crystal	space group	method	ΔEf [eV/atom]
monoclinic CoVScB6	P2/m	ML-r²SCAN	-0.66